Output of a DFT surrogate for possibly hypothetical materials (not calculations).

Cs2Te5 (Cmcm, #63), neutral Cs vacancy (V_Cs), Cs-rich by ML-r2SCAN+rVV10 -> E_form 3.30 eV
MoGe3P5 (P63/mmc), neutral Ge vacancy, Ge-rich by ML-r2SCAN+rVV10 -> E_form 1.68 eV
ZrMnN2 (I41/amd, #141), neutral N vacancy (V_N), N-rich by ML-r2SCAN -> E_form 2.00 eV
lead(II) sulfide (PbS) (Fm-3m, #225), neutral S vacancy (V_S), S-rich by ML-r2SCAN+rVV10 -> E_form 2.45 eV
La3Ni2Pd2Ge4 (Immm, #71), neutral Ni vacancy (V_Ni), Ni-rich by ML-r2SCAN -> E_form 1.03 eV
Zn3In2O7 (Cmc21, #36), neutral O vacancy (V_O), O-rich by ML-r2SCAN+U -> E_form 0.36 eV
Zr3HgN2 (Immm, #71), neutral Zr vacancy (V_Zr), Zr-rich by ML-r2SCAN -> E_form 2.82 eV
La2FeBi (Pnma), neutral La vacancy, La-rich by ML-r2SCAN+rVV10 -> E_form 2.14 eV
Ag4Te3S8 (R-3m, #166), neutral Te vacancy (V_Te), Te-rich by ML-r2SCAN -> E_form 0.76 eV
Ba2ThS6 (P42/nmc), neutral S vacancy, S-rich by ML-HSE06+D3 -> E_form 0.70 eV
TlLaW2O8 (C2/m, #12), neutral O vacancy (V_O), O-rich by ML-r2SCAN+U -> E_form 5.14 eV
RaLa7Al8O24 (P-6m2, #187), neutral O vacancy (V_O), O-rich by ML-r2SCAN -> E_form 0.11 eV
Hf7Zr4MnZn24 (F-43m, #216), neutral Hf vacancy (V_Hf), Hf-rich by ML-r2SCAN -> E_form 2.25 eV
NaLaCuO3 (Cm, #8), neutral O vacancy (V_O), O-rich by ML-r2SCAN -> E_form 2.60 eV
Gd3InO6 (Cmc21, #36), neutral In vacancy (V_In), In-rich by ML-r2SCAN -> E_form 6.76 eV
ZnIn7 (Fm-3m, #225), neutral Zn vacancy (V_Zn), Zn-rich by ML-r2SCAN -> E_form -0.17 eV